Y₃Os on an amorphous HfO₂ substrate by ML-DFT (r2SCAN) (remark: a learned potential made the glass) -> work of separation with slabs frozen at the interface geometry 3.33 J/m²
silver scandium indium oxide (Ag₂ScInO₄) (P3̄m1), Sn(In) by ML-hybrid DFT (HSE06) (remark: further charges may be stable) -> ε(+/0) − Ev 2.12 eV